Ca3PtGa3Cu2 in #189 was studied in ML-r2SCAN, where its mass per unit volume equals 6.17 g cm⁻³. SInVF6 in #5 was studied in ML-r²SCAN+U, where its mass per unit volume equals 3.62 g cm⁻³.